Estimated by a model fitted to DFT

formula; theory; remark; work of separation [J/m²]
W(110) on ZrO2(−111) (baddeleyite structure); ML-estimated r²SCAN+rVV10; this method failed a lab check: a work of adhesion's change between two substrates; 1.8
I41/amd Sn(101) on Fm-3m ZrN(100); ML-estimated r²SCAN+rVV10; -; 1.4
RuAs2(010)/TlCl(110) interface; ML-estimated r²SCAN+rVV10; -; 0.6
BaB2Se6(001)/SrN2O6(110) interface; ML-estimated r²SCAN+rVV10; -; 0.3
Zr2Si(101)/Mg2NF(100) interface; ML-estimated r²SCAN+rVV10; this method failed a lab check: work of separation; 1.6
Li2Te(110)/ZrMo2O8(001) interface; ML-estimated r²SCAN+rVV10; -; 0.7
Mo5Ge3(110)/TlAlF4(001) interface; ML-estimated r²SCAN+rVV10; this method failed a lab check: work of separation; 0.5
Y2C(10-14)/HfMo2(100) interface; ML-estimated r²SCAN+rVV10; -; 3.4
P63/mmc Ti(0001) on Cmcm ScSi(001); ML-estimated r²SCAN+rVV10; -; 3.3
ScPt(111)/CaCl2(110) interface; ML-estimated r²SCAN+rVV10; this method failed a lab check: work of separation; 0.6
PtSn(10-10)/Ni2B(211) interface; ML-estimated r²SCAN+rVV10; -; 2.3
CaZn2P2(0001)/MgO2H2(0001) interface; ML-estimated r²SCAN+rVV10; -; 0.3
HfN(100)/V3Si(100) interface; ML-estimated r²SCAN+rVV10; -; 3.7
IrO2(110)/K2SnCl6(100) interface; ML-estimated r²SCAN+rVV10; this method failed a lab check: work of separation; 0.8
Fm-3m Ca(110) on P63/mmc Ti2AlC(0001); ML-estimated r²SCAN+rVV10; -; 1.9
Ir2P(111)/HoAs(100) interface; ML-estimated r²SCAN+rVV10; -; 2.4
t-ZrO2(101)/BiPO4(10-10) interface; ML-estimated r²SCAN+rVV10; -; 1.3
I41md TaAs(101) on Fm-3m Rh(100); ML-estimated r²SCAN+rVV10; -; 4.8
Nb5Te4(110)/TbZn(100) interface; ML-estimated r²SCAN+rVV10; -; 1.9
I-4 Zr3Te(100) on Pbcm CaNb2O4(100); ML-estimated r²SCAN+rVV10; this method failed a lab check: work of separation; 1.9
V(110)/LiF(100) interface; ML-estimated r²SCAN+rVV10; this method failed a lab check: work of separation; 0.4
HoMg(110)/HgCdTe2(112) [zincblende (110)] interface; ML-estimated r²SCAN+rVV10; this method failed a lab check: work of separation; 1.9
Ni3Sn4(20-1)/Mo2C(101) interface; ML-estimated r²SCAN+rVV10; -; 3.2
PtAl(111)/Pt2Ge3(100) interface; ML-estimated r²SCAN+rVV10; -; 3.2
TaIr3(100)/PbClF(001) interface; ML-estimated r²SCAN+rVV10; this method failed a lab check: work of separation; 0.8
Ta2Ni(110)/PaN(100) interface; ML-estimated r²SCAN+rVV10; -; 3.5
Al(100)/Ge(111) interface; ML-estimated r²SCAN+rVV10; this method failed a lab check: work of separation; 1.9
Co2MnSi(110)/FeSe2(010) interface; ML-estimated r²SCAN+rVV10; this method failed a lab check: work of separation; 1.9
Pna21 MgGeN2(010) on P3121 GeO2(10-10); ML-estimated r²SCAN+rVV10; -; 2.9
V6C5(0001)/NiSi2(111) interface; ML-estimated r²SCAN+rVV10; -; 3.3
SrPd5(10-10)/ZnV2O6(10-1) interface; ML-estimated r²SCAN+rVV10; this method failed a lab check: work of separation; 1.5
Fm-3m Xe(100) on F-43m TiPtGe(110); ML-estimated r²SCAN+rVV10; -; 0.3